Output of a DFT surrogate for possibly hypothetical materials (not first-principles results):

ML-r²SCAN+SOC run on LaB3O6 (Pca21) finished: electronic band gap at the r2SCAN+SOC level = 5.4 eV
ML-r²SCAN+SOC run on Sc6SO12 (R-3) finished: electronic band gap at the r2SCAN+SOC level = 4.1 eV
ML-r²SCAN+SOC run on C9H14Cl2N4 (P21) finished: electronic band gap at the r2SCAN+SOC level = 3.6 eV
ML-r²SCAN+SOC run on UCsO3Br (P21/m) finished: electronic band gap at the r2SCAN+SOC level = 1.7 eV
ML-r²SCAN+SOC run on Ce2N2Te (Immm) finished: electronic band gap at the r2SCAN+SOC level = 0.7 eV
ML-r²SCAN+SOC run on TaNdBa2O6 (I4/m) (remark: 4f levels left out) finished: electronic band gap at the r2SCAN+SOC level = 4.1 eV
ML-r²SCAN+SOC run on VGdCa2O6 (I-42d) finished: electronic band gap at the r2SCAN+SOC level = 3.0 eV
ML-r²SCAN+SOC run on SiOSe (P21/c) finished: electronic band gap at the r2SCAN+SOC level = 3.7 eV
ML-r²SCAN+SOC run on SnTeS4 (Imma) finished: electronic band gap at the r2SCAN+SOC level = 0.6 eV
ML-r²SCAN+SOC run on Cd3Se2Te (Cc) finished: electronic band gap at the r2SCAN+SOC level = 0.9 eV
ML-r²SCAN+SOC run on Pb3As6O6N8 (P-3) finished: electronic band gap at the r2SCAN+SOC level = 2.7 eV
ML-r²SCAN+SOC run on Rb3KF4 (P-1) finished: electronic band gap at the r2SCAN+SOC level = 6.5 eV
ML-r²SCAN+SOC run on CeK2F6 (P-3m1) finished: electronic band gap at the r2SCAN+SOC level = 3.2 eV
ML-r²SCAN+SOC run on Zn3AsSe4Br (P63mc) finished: electronic band gap at the r2SCAN+SOC level = 1.9 eV
ML-r²SCAN+SOC run on GaIn2Y3Se9 (R3) finished: electronic band gap at the r2SCAN+SOC level = 1.4 eV
ML-r²SCAN+SOC run on C13H11N3Te7 (Pm) finished: electronic band gap at the r2SCAN+SOC level = 0.8 eV
ML-r²SCAN+SOC run on BiRbSe2 (R-3m) finished: electronic band gap at the r2SCAN+SOC level = 0.9 eV
ML-r²SCAN+SOC run on Cs2HgGeTe4 (I-42m) finished: electronic band gap at the r2SCAN+SOC level = 0.6 eV
ML-r²SCAN+SOC run on WO9S3 (Cc) finished: electronic band gap at the r2SCAN+SOC level = 1.7 eV
ML-r²SCAN+SOC run on C14H8N2O6U (P-1) finished: electronic band gap at the r2SCAN+SOC level = 1.9 eV
ML-r²SCAN+SOC run on SnRh2Na2Se6 (C2/m) finished: electronic band gap at the r2SCAN+SOC level = 1.2 eV
ML-r²SCAN+SOC run on C15H15OSe2 (P-1) finished: electronic band gap at the r2SCAN+SOC level = 1.0 eV
ML-r²SCAN+SOC run on GaBeAsTe (P2221) finished: electronic band gap at the r2SCAN+SOC level = 1.4 eV
ML-r²SCAN+SOC run on Sr2Al3O8H3 (Cmce) finished: electronic band gap at the r2SCAN+SOC level = 5.0 eV
ML-r²SCAN+SOC run on C4H8N2O3 (P21/c) finished: electronic band gap at the r2SCAN+SOC level = 4.7 eV
ML-r²SCAN+SOC run on HgCa2Cl6 (C2/m) finished: electronic band gap at the r2SCAN+SOC level = 3.0 eV
ML-r²SCAN+SOC run on Cd3SrRbSb3 (Pmm2) finished: electronic band gap at the r2SCAN+SOC level = 0.2 eV
ML-r²SCAN+SOC run on CdBa2P2 (Cmc21) finished: electronic band gap at the r2SCAN+SOC level = 1.0 eV
ML-r²SCAN+SOC run on NbI2Br2 (Immm) finished: electronic band gap at the r2SCAN+SOC level = 1.0 eV
ML-r²SCAN+SOC run on RbSH (P1) finished: electronic band gap at the r2SCAN+SOC level = 3.7 eV
ML-r²SCAN+SOC run on Si14H20W6CoS4 (P-1) finished: electronic band gap at the r2SCAN+SOC level = 0.7 eV
ML-r²SCAN+SOC run on SnK5Sb2ClF12 (P-1) finished: electronic band gap at the r2SCAN+SOC level = 4.0 eV